Estimated by a model fitted to DFT

Within ML-predicted r2SCAN+rVV10, Pc Ag2ZnSiS4(010) on Fm-3m CeO2(111) is found to have a work per unit area to separate the interface into two free surfaces of 0.8 J/m².
Within ML-predicted r2SCAN+rVV10, SiO2(110) (I-42d) with a sillenite Bi12GeO20(100) overlayer is found to have a work per unit area to separate the interface into two free surfaces of 1.9 J/m².
Within ML-predicted r2SCAN+rVV10, WC-type MoP(10-11) with a tetragonal Nb3B2(100) overlayer is found to have a work per unit area to separate the interface into two free surfaces of 4.1 J/m².
Within ML-predicted r2SCAN+rVV10, rhombohedral LiPb(10-11) with a cubic HfB12(110) overlayer is found to have a work per unit area to separate the interface into two free surfaces of 2.4 J/m².
Within ML-predicted r2SCAN+rVV10, CsCl-type TbZn(100) with a L10 NbIr(110) overlayer is found to have a work per unit area to separate the interface into two free surfaces of 3.9 J/m².
Within ML-predicted r2SCAN+rVV10, hexagonal ZnS(10-10) [4H polytype] with a tetragonal VNi3(001) overlayer (remark: this method failed a lab check: work of separation) is found to have a work per unit area to separate the interface into two free surfaces of 2 J/m².
tetragonal CuAlSe2(110) with a bcc Nb(100) overlayer was studied in ML-predicted r2SCAN+rVV10 (remark: this method failed a lab check: work of separation), where its work per unit area to separate the interface into two free surfaces equals 2.7 J/m².
Within ML-predicted r2SCAN+rVV10, rhombohedral InBO3(10-11) with an orthorhombic Cu3Sn(100) overlayer (remark: this method failed a lab check: work of separation) is found to have a work per unit area to separate the interface into two free surfaces of 1 J/m².
monoclinic CoGe(110) with a cubic SrTl(110) overlayer was studied in ML-predicted r2SCAN+rVV10, where its work per unit area to separate the interface into two free surfaces equals 1.9 J/m².
tetragonal Rb2HgO2(110) with an orthorhombic ZrSi(001) overlayer was studied in ML-predicted r2SCAN+rVV10 (remark: this method failed a lab check: work of separation), where its work per unit area to separate the interface into two free surfaces equals 1.5 J/m².
P63/mmc Hf(10-10) on I4/mmm TiH2(101) was studied in ML-predicted r2SCAN+rVV10, where its work per unit area to separate the interface into two free surfaces equals 3.2 J/m².
Within ML-predicted r2SCAN+rVV10, Cmcm CrB(021) on Fm-3m Co(100) is found to have a work per unit area to separate the interface into two free surfaces of 6.3 J/m².